# Output of a DFT surrogate (not simulated directly)

ML-r2SCAN meta-GGA predicts that Nb₄V₃Pd₂N₆ (No. 6) has an elastic modulus c44 of 116.3 GPa.

ML-r2SCAN meta-GGA predicts that CuMnGeS₄ (No. 74) has an elastic modulus c44 of 54.0 GPa.

ML-r2SCAN meta-GGA gives ScTi₂PtN (No. 140) an elastic modulus c44 of 92.5 GPa.

ML-r2SCAN+rVV10 gives C₉H₁₀HoW₃O₉ (No. 2) an elastic modulus c44 of 13.6 GPa.

ML-r2SCAN+rVV10 gives CaSnSe₂ (No. 123) an elastic modulus c44 of 15.8 GPa.

ML-r2SCAN meta-GGA predicts that GdYMgMnBeS₆ (No. 8) has an elastic modulus c44 of 35.8 GPa.

ML-r2SCAN meta-GGA gives Ti₇As₄ (No. 12) an elastic modulus c44 of 78.2 GPa.

ML-r2SCAN meta-GGA gives Sc₄NiPt₂Ga (No. 166) an elastic modulus c44 of 40.6 GPa.

ML-r2SCAN meta-GGA gives Sr₃Zr₂TiO₉ (No. 164) an elastic modulus c44 of 98.5 GPa.

ML-r2SCAN meta-GGA predicts that TaW₂Ir (No. 129) has an elastic modulus c44 of 148.0 GPa.

ML-r2SCAN+rVV10 gives Rb₂Mn₃S₄ (No. 72) an elastic modulus c44 of 16.3 GPa.

ML-r2SCAN meta-GGA gives Ag₄CrGa (No. 12) an elastic modulus c44 of 45.6 GPa.

ML-r2SCAN meta-GGA gives Sc3PdIr2In3 (P-62m) an elastic modulus c44 of 52.5 GPa.

ML-r2SCAN meta-GGA gives LuTiVPO₄ (No. 156) an elastic modulus c44 of 58.2 GPa.

ML-r2SCAN+U predicts that AlMoO₂ (No. 13) has an elastic modulus c44 of 77.3 GPa.

ML-r2SCAN meta-GGA gives Zr₄Sc₈Ni₃Ir₉ (No. 1) an elastic modulus c44 of 62.7 GPa.